Machine-learning estimates, not calculations

Calculations on a film of NbP(001) on MgAl2C2(10-11) with estimated r2SCAN+rVV10 (remark: this method failed a lab check: work of separation) yield a work of interfacial separation of 3 J/m².
Calculations on Pm-3n Mo3Ge(100) on P21/c TaON(100) with estimated r2SCAN+rVV10 (remark: this method failed a lab check: work of separation) yield a work of interfacial separation of 2.4 J/m².
Calculations on a film of Co2MnSi(111) on CaMg2Sb2(0001) with estimated r2SCAN+rVV10 (remark: this method failed a lab check: work of separation) yield a work of interfacial separation of 2.2 J/m².
Calculations on the Fe(110)/OsO2(101) (rutile type) interface with estimated r2SCAN+rVV10 (remark: this method has passed no lab check, and failed one on pairs that react) yield a work of separation (WoS) of 3.9 J/m².
With estimated r2SCAN+rVV10, we obtain for Fm-3m Pd(111) on C2/c BiO2(11-1) (remark: this method failed a lab check: work of separation) a work of interfacial separation of 1.5 J/m².
With estimated r2SCAN+rVV10, we obtain for a film of As2S3(010) on InP(110) a work of interfacial separation of 0.4 J/m².
With estimated r2SCAN+rVV10, we obtain for I41md TaP(001) on R32 Ni3S2(01-12) a work of interfacial separation of 4.4 J/m².
With estimated r2SCAN+rVV10, we obtain for a film of YGe(010) on Be(10-11) a work of interfacial separation of 2.3 J/m².
Calculations on a film of LaScO3(100) on GaP(100) with estimated r2SCAN+rVV10 yield a work of interfacial separation of 1 J/m².
With estimated r2SCAN+rVV10, we obtain for a film of YbIn(111) on Ta(110) a work of interfacial separation of 2.7 J/m².
With estimated r2SCAN+rVV10, we obtain for a film of TaO2(100) on K2O(111) (remark: this method failed a lab check: work of separation) a work of interfacial separation of 0.5 J/m².
With estimated r2SCAN+rVV10, we obtain for a film of c-BN(110) on CoSb3(110) a work of interfacial separation of 0.9 J/m².
With estimated r2SCAN+rVV10, we obtain for P63mc Ru7B3(0001) on P-3m1 PtSe2(0001) a work of interfacial separation of 2.2 J/m².
With estimated r2SCAN+rVV10, we obtain for a film of Pd3P2S8(0001) on ferroelectric orthorhombic ZrO2(100) a work of interfacial separation of 0.2 J/m².
Calculations on a film of Co2MnGe(110) on SrTiO3(110) with estimated r2SCAN+rVV10 (remark: this method failed a lab check: work of separation) yield a work of interfacial separation of 1.5 J/m².
With estimated r2SCAN+rVV10, we obtain for a film of SrSn2As2(0001) on La2BiO2(101) a work of interfacial separation of 0.6 J/m².
With estimated r2SCAN+rVV10, we obtain for Fd-3m LaRu2(110) on Pnnm RuSb2(110) (remark: this method failed a lab check: work of separation) a work of interfacial separation of 2.5 J/m².
With estimated r2SCAN+rVV10, we obtain for P63/mmc TiSe(10-10) on P-3m1 HfTe2(0001) a work of interfacial separation of 0.3 J/m².
Calculations on the Be(0001)/Mo2N(001) (anti-anatase type) interface with estimated r2SCAN+rVV10 (remark: this method has passed no lab check, and failed one on pairs that react) yield a work of separation (WoS) of 3.3 J/m².
With estimated r2SCAN+rVV10, we obtain for a film of monoclinic MoO2(100) on NbSi2(0001) a work of interfacial separation of 2.2 J/m².
Calculations on the Y(0001)/GeO2(110) (rutile structure) interface with estimated r2SCAN+rVV10 (remark: this method failed a lab check: a work of adhesion's change between two substrates) yield a work of separation (WoS) of 4.6 J/m².
Calculations on a film of V3S(110) on Na4OI2(001) with estimated r2SCAN+rVV10 (remark: this method failed a lab check: work of separation) yield a work of interfacial separation of 0.4 J/m².
With estimated r2SCAN+rVV10, we obtain for a film of Hf3Ge2(100) on Al(100) a work of interfacial separation of 2.9 J/m².
With estimated r2SCAN+rVV10, we obtain for a film of Bi2Sn2O7(110) on LiO(11-20) a work of interfacial separation of 0.9 J/m².
With estimated r2SCAN+rVV10, we obtain for the Cr(110)/NaCl(110) (rock salt type) interface (remark: this method failed a lab check: a work of adhesion's change between two substrates) a work of separation (WoS) of 0.7 J/m².
With estimated r2SCAN+rVV10, we obtain for a film of YPd3(100) on Co2FeAl(100) a work of interfacial separation of 4.6 J/m².
Calculations on a film of CuS(0001) on V(110) with estimated r2SCAN+rVV10 yield a work of interfacial separation of 4.9 J/m².
With estimated r2SCAN+rVV10, we obtain for a film of YB2(10-11) on Ag(110) a work of interfacial separation of 2 J/m².
Calculations on a film of LaH2(111) on Th2N2Te(101) with estimated r2SCAN+rVV10 (remark: this method failed a lab check: work of separation) yield a work of interfacial separation of 0.8 J/m².
Calculations on a film of Ir3Si4(100) on HfGe2(010) with estimated r2SCAN+rVV10 yield a work of interfacial separation of 3.1 J/m².
With estimated r2SCAN+rVV10, we obtain for a film of Pb(110) on cubic SrZrO3(110) (remark: this method failed a lab check: work of separation) a work of interfacial separation of 0.5 J/m².
Calculations on a film of IrO2(100) on AgGaTe2(110) with estimated r2SCAN+rVV10 (remark: this method failed a lab check: work of separation) yield a work of interfacial separation of 1.5 J/m².